Estimates, from a fitted model

Columns: ML-estimated highest optical phonon frequency [THz]; ML-estimated modulus of compression [gigapascals]; ML-estimated atomic volume [Å³/atom]; ML-estimated Debye temperature [K]; ML-estimated total thermal conductivity [W/mK]
YNO4 = 40 90 11.80 434 4.41
K2LiSc0.93Cr0.07F6 = 16 49 13.68 432 2.35
Zn0.14Hg0.86Te = 5.2 44 32.8 143 0.88
Na6Bi4Au2C3O18 = 41 48 14.11 258 0.94
CuSe2Br = 6.6 28 25.2 178 1.53
Ca0.94Ba0.06Mg2N2 = 16 100 13.42 640 7.2
ZnTeO4 = 24 160 11.24 474 10.7
Zr3(BiO3)4 = 23 90 14.13 350 1.55
K5Bi3H6F20 = 40 25 14.28 240 0.75
SnMo2C = 19 190 14.44 338 24.9
SrS0.9Se0.1 = 6.7 54 27.5 316 5.6
RbInMo2S8 = 15 17 26.7 181 1.46
V5O4 (space group I4/m) = 17 180 10.03 569 8.9
ZnBi2Se4 (space group Fd-3m, no. 227) = 6.0 46 27.1 180 0.74
KGe2I4Cl = 6.7 13 36.4 128 0.416
Nd2ErAs2 (space group P4/mbm, no. 127) = 6.1 74 25.8 246 8.1